Estimates, from a fitted model

For each compound: ML-estimated Poisson's ratio; ML-estimated α_L [10⁻⁶/K]; ML-estimated formation enthalpy [eV/atom]
SnPb4F12 | 0.32 23 -2.5
P3.5887Cr0.6333N | 0.22 8 -0.22
Sc5Ge24 | 0.23 14 -0.29
AlCoO3 | 0.26 7.4 -2.4
MoNbMn | 0.30 7.5 -0.10
Ti3SiGe2 | 0.24 11 -0.72
TiC0.26N0.74 | 0.21 9 -1.6
KEuSb | 0.23 25 -1.0
LiNi3Au6F25 | 0.25 23 -1.5
Mg2TiO5 | 0.26 11 -3.0
Sr8Mn2FeN8 | 0.28 15 -0.8
Ni2TeCl2O3 | 0.27 16 -1.1
Tl3NiPd9 | 0.35 15 -0.24
ZrZnSb2Ni2 | 0.29 12 -0.60
WTe0.08Se1.92 | 0.21 8 -0.60
Ho2BiV (P63/mmc, No. 194) | 0.28 11 -0.51